| crystal | space group | case | functional | ΔE_ads of S (HSE06-D4) [eV] |
|---|---|---|---|---|
| HfMg2AlTlIn | C2/m | (311) surface | an ML model of the study of adsorption in HSE06+D4 (starting from r²SCAN+rVV10's structures) | -2.65 |